Estimates, from a fitted model

Columns: ML-estimated energy gap [electron volts]; ML-estimated Debye θ [K]; ML-estimated static dielectric constant; ML-estimated isotropic shear modulus [gigapascals]; ML-estimated formation enthalpy [eV per atom]
Cs₀.₆K₀.₄AlTe₂ is 2.57, 131, 8.3, 7.9, -1.0
MnF₀.₇C₁.₃S₂N₂ is 2.52, 261, 7.2, 12, -0.31
BaSnTe2 [P21/c] is 1.04, 164, 22.6, 17, -1.1
In2ZnTe0.9Se3.1 is 1.71, 203, 10.7, 19, -0.66
Nd₃ReO₈ is 1.91, 386, 21.6, 63, -3.1
Ca6Zr0.97Hf0.03O8 is 5.64, 580, 12.4, 74, -3.4
EuH₃ is 1.99, 334, 12.3, 29, -0.55
Al₀.₉₃In₀.₀₇Se is 2.37, 235, 9.5, 17, -0.9